Estimates, from a fitted model

For each compound: ML-estimated bandgap [eV]; ML-estimated θ_D [kelvin]
Sr3Nd2Gd6Tl2Se16 = 1.86 210
Y2ZrNb3N3O8 = 2.24 510
Ca5As3Br = 1.70 300
Cd₂SiAg₂Hg₂Te₇ = 0.82 150
Tb4GaSb0.4P0.6O9 = 4.40 400
Sb₂S₀.₄Te₂.₆ = 0.37 170
PbP₂V₂O₁₁ = 2.30 420
F-43m InAs₀.₃₈Sb₀.₆₂ = 0.11 220
C2/m FeGa₂Te₄ = 0.87 190
Tb₂K₂RbCu₉S₁₀ = 1.70 260
NiCl₃ = 1.91 240
OsSbS0.8Se0.2 = 0.91 360
Na₃Co(BO₂)₅ = 3.35 510
LiLu₀.₉₁In₀.₀₉Te₂ = 1.72 190
CsVCuO₄ = 1.86 270
CsGaCr₂O₈ = 2.37 280
Sr2SmTaO6 = 4.44 410
K₂NiBi₂S₅ = 0.85 200
CsTi₂BiO₆ = 3.20 340
Al₀.₂₈In₀.₇₂N = 1.92 470
P2₁/c Lu₂NiMn₀.₉₄Zn₀.₀₆O₆ = 1.63 420
Fe₀.₃₂Ti₁.₄O₀.₆S₄ = 0.95 310
Cs3Cd2Br7 = 3.98 130
PtO₀.₈₅F₀.₁₅ = 1.05 250